Machine-learning estimates, not calculations

ML-predicted DFT-HSE06 gives a defect pair of Hf-site Mn and Hf-site Sr (Mn_Hf–Sr_Hf) in baddeleyite-type hafnia a binding energy (positive if they attract) (Fermi level at the host's own trapped hole's level) of -0.1 eV.